ZrVSi in Pnma, (112) surface by ML-DFT (r2SCAN) → surface energy 2.30 J/m²
Ag2HgSiSe3S in Pmn21 by ML-DFT (r2SCAN) → electronic permittivity by r2SCAN 7.96
Ge12Si12O47Te in P1 by ML-r2SCAN+U, with HSE06's ε∞ → static permittivity 5.40
SrSn3O4 in P-62c, (10-10)-oriented surface by ML-DFT (r2SCAN) → ionization potential 5.11 eV
non-crystalline Ta65Hf35 by ML-DFT (r2SCAN) (remark: a learned potential made the glass; the modulus is about 15% above a fully relaxed glass's) → Young's modulus 112 GPa
non-crystalline Ti40Si39La21 by ML-DFT (r2SCAN) (remark: a learned potential made the glass) → density 4.87 g/cm³
TiCr2GeO6 in R3 by ML-hybrid DFT (HSE06) → estimated band gap 2.51 eV
Rh(001) on Mo-ended SrMoO3(001) (cubic perovskite structure) by ML-r2SCAN+rVV10 (remark: this method failed a lab check) → work of separation 2.93 J/m²
Fe2O(O2)2 in I422 by ML-r2SCAN+U → energy of formation -0.86 eV per atom
La0.55Al0.26Si0.19O0.989N0.404 glass by ML-DFT (r2SCAN) (remark: a learned potential made the glass) → static dielectric constant 19.4
PdCoO2 contact on 4H-SiC (0001) by ML-r2SCAN with HSE06 band edges (remark: this method failed a lab check) → electron barrier 1.70 eV
SrMg2Pt3 in P6/mmm, neutral Mg vacancy, Mg-rich regime by ML-DFT (r2SCAN) → defect formation energy 2.16 eV
amorphous Fe69Al22B9 by ML-DFT (r2SCAN) (remark: a learned potential made the glass) → density 6.38 g/cm³
BaGaON in Pmn21 by ML-DD-RSH-CAM with spin-orbit coupling → estimated band gap 3.62 eV
pentatitanium trisilicide (0001) (P63/mcm) on top of molybdenum diselenide (0001) (P63/mmc) by ML-r2SCAN+rVV10 with HSE06 band edges (remark: this method failed a lab check) → electron barrier 0.54 eV
bismuth (01-12) (R-3m) on top of cesium hexachloroplumbate(IV) (100) (Fm-3m) by ML-r2SCAN+rVV10 with HSE06 band edges (remark: this method failed a lab check) → electron barrier 0.37 eV
amorphous SiO2/HfO2 with an oxide layer of 50% Be and 50% Hg by ML-DFT (r2SCAN) (remark: a learned potential made the glass; this method failed a lab check; the HfO2 is largely crystalline) → threshold shift -0.499 V
Ga5Al5BiSb7As2 in P1, (11-1)-oriented surface, from the bulk band edges by ML-hybrid DFT (HSE06) → ionization potential 4.93 eV
Mn2AuN in P21/m by ML-DFT (r2SCAN) → energy of formation -0.44 eV per atom
La6GaTe5 in P-3m1, (0001)-oriented surface by ML-RPBE → adsorption energy of O by RPBE -2.43 eV
TiAl2O6 in C2/m by ML-r2SCAN+U, with HSE06's ε∞ → static permittivity 14.8
amorphous SiO2/HfO2 with an oxide layer of 50% Bi and 50% Ge by ML-DFT (r2SCAN) (remark: a learned potential made the glass; this method failed a lab check; the HfO2 is largely crystalline) → threshold shift -0.489 V
amorphous Zn54Si28Sn18 oxide by ML-r2SCAN+rVV10 (remark: a learned potential made the glass) → density 4.79 g/cm³
HgZn3Te4 in Pmn21, Sb atom occupying a Te lattice site by ML-DD-RSH-CAM (remark: further charges may be stable) → transition level above valence band (0/-1) 0.30 eV
Y2Ti3Si4 in P21/c by ML-DFT (r2SCAN) → plasma frequency 2.06 eV
70.9Ta2O5-29.1SiO2 glass (mol%) by ML-r2SCAN+rVV10 (remark: a learned potential made the glass) → formation energy -3.01 eV/atom
AuRhTe4 in C2/m, neutral Au vacancy, Au-rich regime by ML-DFT (r2SCAN) → defect formation energy 0.89 eV
Lu3AlO6 in R-3, Lu-on-Al antisite by ML-r2SCAN with HSE06 band edges (remark: further charges may be stable) → transition level above valence band (0/-1) 6.10 eV
Lu2ICl5 in F222 by ML-r2SCAN, quasi-harmonic to first order → mean linear thermal expansion at 300 K by r2SCAN 21.1 10⁻⁶/K
gold (100) (Fm-3m) on top of Ca3SnO (100) (Pm-3m) by ML-r2SCAN+rVV10 with HSE06 band edges (remark: this method failed a lab check) → electron barrier 0.77 eV
CaMgSiO4 in Immm, (010) surface by ML-DFT (r2SCAN) → ionization potential 5.83 eV
Na2LiGaAs2 in P21/m, Sb atom occupying a Li lattice site, at the chemical potential limit most favorable to the defect by ML-r2SCAN with HSE06 band edges (remark: further charges may be stable) → formation energy with Fermi level in mid gap 1.99 eV